Surrogate-model predictions

{"formula": "orthorhombic KAuO2 (010) on top of rhombohedral B6As (10-11)", "xc": "ML-estimated r²SCAN+rVV10", "work of separation W_sep [J/m^2]": 0.35}